Estimated by a model fitted to DFT

Calculations on Be(0001) on VB(111) (CrB structure) with estimated r2SCAN+rVV10 (remark: this method has passed no lab check, and failed one on pairs that react) yield a work of separation W_sep of 4.33 J/m².

Calculations on Si(100) covered by LaRh2(100) with estimated r2SCAN+rVV10 (remark: this method failed a lab check: work of separation) yield a work of separation W_sep of 3.91 J/m².

With estimated r2SCAN+rVV10, we obtain for Pbcn V2C(010) on Pm-3m TbHg(111) a work of separation W_sep of 3.36 J/m².

With estimated r2SCAN+rVV10, we obtain for P4/nmm Ta2Se(001) on P63/m Nb3Se4(10-10) a work of separation W_sep of 0.98 J/m².

Calculations on Lu2WO6(101) covered by HoTl(110) with estimated r2SCAN+rVV10 (remark: this method failed a lab check: work of separation) yield a work of separation W_sep of 2.12 J/m².

Calculations on MgCu2(100) covered by Ti5Si4(101) with estimated r2SCAN+rVV10 yield a work of separation W_sep of 2.95 J/m².

Calculations on ZnSnP2(101) covered by Cr2AlC(10-10) with estimated r2SCAN+rVV10 (remark: this method failed a lab check: work of separation) yield a work of separation W_sep of 1.58 J/m².

With estimated r2SCAN+rVV10, we obtain for Pbca ZnSb(010) on F-43m LiAlSi(110) a work of separation W_sep of 1.23 J/m².

With estimated r2SCAN+rVV10, we obtain for RuAl(110) covered by Tl(0001) a work of separation W_sep of 2.03 J/m².

With estimated r2SCAN+rVV10, we obtain for YRh2(100) covered by CrB4(101) a work of separation W_sep of 3.94 J/m².

Calculations on Fddd RuAl2(001) on I41/a SrZnF4(001) with estimated r2SCAN+rVV10 yield a work of separation W_sep of 0.87 J/m².

With estimated r2SCAN+rVV10, we obtain for Mg2GeO4(111) covered by Ca2SnO4(010) a work of separation W_sep of 2.42 J/m².